{"formula": "zirconium niobium sulfide (ZrNb3S6)", "sg": "Cm, monoclinic", "case": "neutral missing niobium atom (v_Nb), Nb-rich growth conditions", "xc": "ML-DFT-r2SCAN", "E_f [eV]": 3.52}